compound  space group  system  method  migration barrier [eV]
Sr2CuSe3  Pnma  Cu diffusing interstitially, ion charge: 2, path: the easiest  ML-HSE06 on a learned potential's paths  0.3
KTlCdF4  I4mm  F diffusing interstitially, ion charge: -1, path: the easiest  ML-HSE06 on a learned potential's paths  0.2